All results below come from a machine-learned surrogate that estimates what the named method would give; none is a calculation or measurement. Some random noise has been added.

The bulk-to-interface segregation energy obtained with estimated r2SCAN for the SrGe (relaxed from COD 2311053)/Si(110) interface with a single O interstitial (remark: an idealized interface) is -1.5 eV.
Applied to one Li atom in an interstitial position placed at the amorphous Hf0.6Mg0.4O1.6-on-Si(001) interface (remark: an idealized interface; a learned potential made the glass), estimated r2SCAN gives the solute segregation energy (energy with the dopant at its preferred interface site less that with it in the semiconductor) as about -2.0 eV.
What does estimated r2SCAN give for the interfacial dopant segregation energy of an extra Cl atom between lattice sites at the interface that Ge(110) forms with Zr3Si2 (U3Si2 type) (remark: an idealized interface)? about -3.14 eV.
Estimated r2SCAN puts the interfacial segregation energy (energy at the preferred interface site, taking the semiconductor interior as zero) for Zn substituting for Si in the interfacial region of amorphous Ga2O3/Si3Ge(001) (remark: an idealized interface; a learned potential made the glass) at -1.3 eV.
Q: What is the estimated r2SCAN segregation energy (negative when the best interface site is more stable than a site inside the semiconductor) for Al substituting for Si placed at the TiSb-on-SiGe(001) interface (remark: an idealized interface)? A: -1.5 eV.
The interface segregation energy (referenced to the dopant inside the semiconductor, negative if the best interface site attracts it) that estimated r2SCAN assigns to the N_i defect at the Ge(110) face beneath a layer of Y3Si5 (remark: an idealized interface) is about -4.0 eV.
The value we adopt for the estimated r2SCAN bulk-to-interface transfer energy (dopant energy at the best interface site minus that in the semiconductor) of one Ti atom in an interstitial position at the ScAs (rock salt)/Si(001) interface (remark: an idealized interface) is -0.6 eV.
Note on Fe at an interstitial site located at the Si(110)/Sr boundary (remark: an idealized interface): interfacial dopant segregation energy with estimated r2SCAN is about -1.5 eV.
In the estimated r2SCAN description of an interstitial Li atom at the interface between amorphous Dy0.6Hf0.4O1.7 and SiGe3(001) (remark: an idealized interface; a learned potential made the glass), the minimum segregation energy (interface minus semiconductor interior, at the most favourable site) is -2.4 eV.
At the estimated r2SCAN level, the bulk-to-interface transfer energy (dopant energy at the best interface site minus that in the semiconductor) for interstitial Ru at the plane of contact between ZrW2 (relaxed from COD 1540828) and Si(110) (remark: an idealized interface) is -4.0 eV.
With estimated r2SCAN, the interface segregation energy for substitutional Sn on the Si site placed at the Yb3Ge5-on-Si(111) interface (remark: an idealized interface) is -0.2 eV.
[estimated r2SCAN] The segregation energy per dopant atom for an extra Zn atom between lattice sites in the interfacial region of amorphous La2O3/Ge(001) (remark: an idealized interface; a learned potential made the glass) is -2.8 eV.
Entry for an interface between TiSi and Ge(111) containing the Bi-on-Ge substitution (remark: an idealized interface): estimated r2SCAN interfacial segregation energy = -1.0 eV.
Evaluating the minimum segregation energy (interface minus semiconductor interior, at the most favourable site) for C substituting for Si at the TiAl3/Si(001) interface (remark: an idealized interface) with estimated r2SCAN gives -0.5 eV.
The entry for Ir2Si (Co2Si type) on Si(110) with a single Mg atom replacing Si at the interface (remark: an idealized interface) records the estimated r2SCAN dopant segregation energy (positive if the dopant prefers the semiconductor interior to every interface site) as -2.4 eV.
We report the estimated r2SCAN interface segregation energy for the LaIr5/Si(111) interface with the W_i defect (remark: an idealized interface) as -1.9 eV.
Method: estimated r2SCAN; property: segregation energy (energy change on moving the dopant from inside the semiconductor to its most stable interface site); structure: C at an interstitial site placed at the Ti2Pd3 (relaxed from COD 1522188)-on-Si(001) interface (remark: an idealized interface); value: -2.5 eV.
The estimated r2SCAN prediction for the segregation energy (negative when the best interface site is more stable than a site inside the semiconductor) of the Be_Si substitutional defect sitting between the Mo3Ga (relaxed from COD 4003990) film and the Si(001) surface (remark: an idealized interface) is -2.39 eV.
